Machine-learning estimates, not calculations

## ZrH2(112)/Co2FeAl(110) interface
ML-r2SCAN+rVV10 results
work of separation: 2.8 J/m²

## Au(111) coating on TaN-terminated ε-Fe2N-type Ta2N(−12−11)
ML-r2SCAN+rVV10 results
remark: this method has passed no lab check, and failed one on pairs that react
work of separation: 3.1 J/m²

## Ba2CaWO6(110)/InGaAs2(100) [zincblende (110)] interface
ML-r2SCAN+rVV10 results
work of separation: 0.8 J/m²

## F-43m SiGe(110) on R3c BiFeO3(11-20)
ML-r2SCAN+rVV10 results
work of separation: 2.4 J/m²

## PdCoO2(01-15)/Ti3AlC2(0001) interface
ML-r2SCAN+rVV10 results
work of separation: 5.1 J/m²

## Co2FeAl(111)/LiF(100) interface
ML-r2SCAN+rVV10 results
remark: this method failed a lab check: work of separation
work of separation: 0.3 J/m²

## Cu(100)/K2PtCl4(001) interface
ML-r2SCAN+rVV10 results
remark: this method failed a lab check: work of separation
work of separation: 0.2 J/m²

## TbMg(110)/CsICl2(01-12) interface
ML-r2SCAN+rVV10 results
remark: this method failed a lab check: work of separation
work of separation: 2.3 J/m²

## CoAl(110) coating on monoclinic tungsten trioxide-type WO3(010)
ML-r2SCAN+rVV10 results
remark: this method failed a lab check: a work of adhesion's change between two substrates
work of separation: 1 J/m²

## FeNi(001)/CuInTe2(001) interface
ML-r2SCAN+rVV10 results
remark: this method failed a lab check: work of separation
work of separation: 1.7 J/m²

## Nb5Te4(110)/AlNbO4(20-1) interface
ML-r2SCAN+rVV10 results
remark: this method failed a lab check: work of separation
work of separation: 1 J/m²

## Fm-3m DyH2(111) on R-3m Ba3As2O8(0001)
ML-r2SCAN+rVV10 results
remark: this method failed a lab check: work of separation
work of separation: 0.4 J/m²

## R-3 TiNb3O6(10-11) on F-43m AlP(110)
ML-r2SCAN+rVV10 results
work of separation: 1.3 J/m²

## TiGa3(101)/Ir2P(100) interface
ML-r2SCAN+rVV10 results
work of separation: 4.8 J/m²

## Al(110)/Sr(10-10) interface
ML-r2SCAN+rVV10 results
work of separation: 1.6 J/m²

## VH2(111)/YZn(111) interface
ML-r2SCAN+rVV10 results
work of separation: 2.1 J/m²